Within ML-r2SCAN, Pa3GaF4 (Cmcm) (remark: probably metallic, and in good metals electrons carry most of the heat) is found to have a κ<sub>L</sub>,min of 0.648 W/m-K.
La<sub>2</sub>AsO<sub>5</sub>F (P2<sub>1</sub>/c) was studied in ML-r2SCAN, where its κ<sub>L</sub>,min equals 0.97 W/m-K.
NbPdPt (P63/mmc) was studied in ML-r2SCAN (remark: probably metallic, and in good metals electrons carry most of the heat), where its κ<sub>L</sub>,min equals 0.87 W/m-K.
Fr<sub>3</sub>(B<sub>12</sub>H<sub>12</sub>)I (R-3m) was studied in ML-r2SCAN, where its κ<sub>L</sub>,min equals 0.544 W/m-K.
magnesium lanthanum indium silicide (Mg<sub>3</sub>LaIn<sub>3</sub>Si<sub>2</sub>) (Pmm2) was studied in ML-r2SCAN (remark: probably metallic, and in good metals electrons carry most of the heat), where its κ<sub>L</sub>,min equals 0.592 W/m-K.
Within ML-r2SCAN, intermetallic ErLa<sub>3</sub> (Pm-3m) (remark: probably metallic, and in good metals electrons carry most of the heat) is found to have a κ<sub>L</sub>,min of 0.301 W/m-K.
iridium carbide (IrC) (Cmcm) was studied in ML-r2SCAN (remark: probably metallic, and in good metals electrons carry most of the heat), where its κ<sub>L</sub>,min equals 1.18 W/m-K.
Within ML-r2SCAN, Y<sub>15</sub>HfAl<sub>9</sub>FeNi (P-3m1) (remark: probably metallic, and in good metals electrons carry most of the heat) is found to have a κ<sub>L</sub>,min of 0.688 W/m-K.